Estimates for ideal, clean interfaces

* ThRh3(110) (Pm-3m)/Ge3N4(10-10) (P31c) interface: ML-predicted r2SCAN+rVV10 (remark: this method failed a lab check: work of separation) work of separation 3.5 J/m²
* Ni3Si(100) (Pm-3m)/BN(100) (F-43m) interface: ML-predicted r2SCAN+rVV10 (remark: this method failed a lab check: work of separation) work of separation 3.9 J/m²
* NbGa3(112) (I4/mmm)/TeO3(01-12) (R-3c) interface: ML-predicted r2SCAN+rVV10 (remark: this method failed a lab check: work of separation) work of separation 3.5 J/m²
* TaTe4(100) (P4/mcc)/Ti5Si4(101) (P4_12_12) interface: ML-predicted r2SCAN+rVV10 work of separation 1.7 J/m²